Every entry in this file is a machine-learned estimate of what the listed functional would return, not a calculated or measured result. Some random noise has been added.

In surrogate r2SCAN, the relaxed work of separation associated with anti-CdI2-type Ta2C(01-11) covered first with O impurities at 9.8e14 cm⁻² and then with Al3Sc(111) (remark: not checked against measurements) is 1.3 J/m².
We report the surrogate r2SCAN+rVV10 separation energy per unit area (after relaxation, impurity kept on the side that minimizes the energy) for Zr-ended aluminium diboride-type ZrB2(0001) coated with Ba(110), with H at an areal density of 9.6 nm^-2 at the boundary (remark: this method has passed no lab check, and failed one on pairs that react) as 1.15 J/m².
In this work, the relaxed separation energy per unit area for a film of Sb(0001) on monazite-type LaPO4(010) with 1.12 ML of Zr at the interface (remark: this method failed a lab check: a work of adhesion's change between two substrates) at the surrogate r2SCAN+rVV10 level is 0.3 J/m2.
In surrogate r2SCAN+rVV10, the relaxed separation energy per unit area associated with the Mg(0001)-on-Ti-ended Ti2GaC(0001) (211 MAX structure) interface carrying 12.3 atoms of Mn per square nanometre (remark: this method has passed no lab check, and failed one on pairs that react) is 2.9 J/m².
The value we adopt for the surrogate r2SCAN+rVV10 relaxed separation energy per unit area of the Ta(110)/tetragonal zirconia-type ZrO2(001) boundary decorated with H at a dose of 7.7e14 cm^-2 (remark: this method failed a lab check: a work of adhesion's change between two substrates) is about 1.9 J/m².
As for Re(0001)/tungsten carbide-type MoC(10-10) with N at a coverage of 3/4 ML between film and substrate (remark: this method has passed no lab check, and failed one on pairs that react), the relaxed work of separation with surrogate r2SCAN+rVV10 comes out at 2.8 J/m².
The interfacial work of separation (both surfaces relaxed, impurity retained by the one that binds it more strongly) for Li2O(110) (antifluorite structure) coated with Au(001), with 7.9 atoms of H per square nanometre at the boundary (remark: this method failed a lab check: a work of adhesion's change between two substrates), according to surrogate r2SCAN+rVV10, is about 1.3 J/m².
We consider an overlayer of NiAl(110) on α-MoB-type WB(112) with C at 0.20 monolayer coverage at the buried interface (remark: not checked against measurements), for which the surrogate r2SCAN work of separation (relaxed, with the impurity staying on whichever surface gives the lower energy) is about 2.5 J/m2.
The relaxed separation energy per unit area for Mo(110) deposited over S at an areal density of 7.7 nm^-2 on tetragonal zirconia-type ZrO2(001) (remark: not checked against measurements), according to surrogate r2SCAN, is 0.0 J/m2.
For the work of separation (relaxed separated slabs minus the joined interface, per unit area, with the impurity on its preferred side) of Sc2O3(110) (bixbyite structure) coated with Na(110), with O impurities at 2.9e14 cm⁻² at the boundary (remark: this method failed a lab check: a work of adhesion's change between two substrates), surrogate r2SCAN+rVV10 yields 0.42 J/m².
The surrogate r2SCAN+rVV10 data give the interfacial work of separation for the Al(111)/V-ended VB2(0001) (aluminium diboride structure) interface after the addition of 9.7 N atoms per square nanometre (remark: this method has passed no lab check, and failed one on pairs that react) as 3.22 J/m².
According to surrogate r2SCAN, the relaxed work of separation (cost per unit area of detaching the film, with the impurity on the more favourable face) for Cu(111) on ZrO2-ended BaZrO3(001) (cubic perovskite structure) with 0.60 ML of Cl trapped beneath the film (remark: not checked against measurements) equals 0.26 J/m².
Density functional theory with surrogate r2SCAN puts the work of separation after relaxation for β-YF3-type YF3(010) covered first with 9.9e14 atoms/cm² of Cl and then with Sn(100) (remark: not checked against measurements) at 0.15 J/m2.
Method: surrogate r2SCAN; property: work of separation (relaxed separated slabs minus the joined interface, per unit area, with the impurity on its preferred side); structure: the Cr(110)/Sn-ended 211 MAX-type Zr2SnC(0001) junction incorporating an amount of B equivalent to 2/3 ML (remark: not checked against measurements); value: 1.8 J/m2.
For a system consisting of the Cr(110)/TaN-ended TaN(11-21) (ε-TaN structure) boundary decorated with Zr at an areal density of 1.4 nm^-2 (remark: this method has passed no lab check, and failed one on pairs that react), the surrogate r2SCAN+rVV10 interfacial work of separation is 3.5 J/m².
The relaxed separation energy per unit area that surrogate r2SCAN+rVV10 assigns to Li(110) bonded to ZnO(10-10) (wurtzite structure) with 6.0 atoms/nm² of S in between (remark: this method failed a lab check: a work of adhesion's change between two substrates) is about 1.6 J/m2.
For a system consisting of the interface between Ru(0001) and tungsten carbide-type TaN(10-10) containing Cl at a coverage of 1/3 ML (remark: not checked against measurements), the surrogate r2SCAN film-substrate work of separation (including relaxation, with the impurity remaining on the surface where it is more stable) is 0.1 J/m2.
The table lists the surrogate r2SCAN+rVV10 relaxed work of adhesion for Ag(111) in contact with K2NiF4-type Sr2TiO4(001) across an interface containing 1.0e15 atoms/cm² of N (remark: this method failed a lab check: a work of adhesion's change between two substrates) as about 0.5 J/m².
